Estimates for ideal, clean interfaces

With ML-r²SCAN+rVV10, we obtain for a WC (112̄0)/TlAgTe (101) stack (remark: this method failed a lab check: work of separation) an ideal work of separation of 1.77 J m⁻².